ML estimates for possibly hypothetical materials (not first-principles results):

Q: What does ML-r2SCAN+rVV10 give for TlSnAsF6 [P3]?
A: The effective mass of holes is 2.7 mₑ.

Task: estimate the ML-r2SCAN+rVV10, averaged at 300 K result for ZrTiS₆ [Pm, #6].
Answer: ⟨m_h*⟩ 0.9 mₑ

Q: What does ML-DFT (r2SCAN) give for Sr₂CaUN₄ [P2/m, #10]?
A: The effective mass of holes is 1.2 mₑ.

Q: What does ML-DFT (r2SCAN) give for Na₂CrNp₂Se₆ [Pc, #7]?
A: The effective mass of holes is 2.8 mₑ.

Q: What does ML-r2SCAN+U give for CoTcO4Cl [P-1]?
A: The effective mass of holes is 6 mₑ.

Task: estimate the ML-DFT (r2SCAN) result for Cu₂BeGeS₄ [I-42m, #121].
Answer: effective mass of holes 0.7 mₑ

Task: estimate the ML-DFT (r2SCAN) result for K₃NaBe₂H₈ [P-3m1, #164].
Answer: effective mass of holes 2.4 mₑ

Q: What does ML-DFT (r2SCAN) give for Tl₂SnTeO₆ [P-31c, #163]?
A: The effective mass of holes is 0.8 mₑ.